Task: estimate the ML-r2SCAN meta-GGA result for the (013) surface of La₄Ni₃Ge in Pmm2.
Answer: work function 2.9 eV

Q: What does ML-HSE06 hybrid DFT give for the (532) surface of Sr₄As₂O in Im3̄ (from the bulk band edges)?
A: The VBM depth below vacuum is 2.8 eV.

Q: What does ML-r2SCAN+rVV10 with HSE06 band edges give for Pnma GaO2H(100) on F-43m BP(100)?
A: The band offset VBM(film) − VBM(substrate) is -4.0 eV.

Task: estimate the ML model of a dielectric-dependent hybrid with spin–orbit coupling result for the K₀.₅Na₀.₅TaO₃/SrSnO₃ interface, strained to KNbO₃ (001) (remark: this method failed a lab check).
Answer: band offset VBM(first layer) − VBM(second layer) 0.5 eV

Q: What does ML-r2SCAN+rVV10 give for monolayer HfS2 on Td-WTe2?
A: The unrelaxed work of separation W_sep is 0.3 J/m^2.

Task: estimate the ML-r2SCAN+rVV10, quasi-harmonic to first order result for CaGeO₂ in Pm.
Answer: r²SCAN orientation-averaged coefficient of linear thermal expansion at 300 K 11 ppm/K

Task: estimate the ML-DFT (PBEsol) result for the (011̄5) surface of Ca₂IrCu₃ in R3̄m.
Answer: work function 3.3 eV

Q: What does ML-HSE06 hybrid DFT give for RbTcO₃ in P1̄?
A: The predicted energy gap is 2.4 eV.

Task: estimate the ML-HSE06 hybrid DFT result for Na2MgSc2Te5 in P3m1.
Answer: predicted energy gap 1.3 eV

Q: What does ML-r2SCAN meta-GGA give for Y12Cu6Ga in Im-3?
A: The predicted energy gap is 0.0 eV.

Task: estimate the ML-r2SCAN+rVV10 result for Cs₂PuS₃ in C2/m.
Answer: electron effective mass 13 m_e

Task: estimate the ML-r2SCAN meta-GGA result for amorphous Co79Hf11La10 (remark: a learned potential made the glass).
Answer: energy of formation ΔEf 0.0 eV/atom

Q: What does ML-r2SCAN with HSE06's shift give for non-crystalline Lu₅₅Te₂₂S₂₃ (at.%) (remark: a learned potential made the glass; this method failed a lab check)?
A: The predicted optical gap E_opt from Tauc extrapolation is 2.5 eV.

Q: What does ML-r2SCAN+rVV10 give for non-crystalline Sc₇Se₆₃H₃₀ (at.%) (remark: a learned potential made the glass)?
A: The energy of formation ΔEf is -0.3 eV/atom.

Task: estimate the ML-r2SCAN meta-GGA result for the (190) surface of Nb4RhC2 in Cmcm.
Answer: specific surface energy 2.4 J/m^2

Q: What does ML-HSE06 with spin–orbit coupling give for the Si₀.₀₆₂₅Ge₀.₉₃₇₅/Si₀.₂₈₁₂₅Ge₀.₇₁₈₇₅ interface, strained to Si (001) (remark: this method failed a lab check)?
A: The band offset VBM(first layer) − VBM(second layer) is 0.2 eV.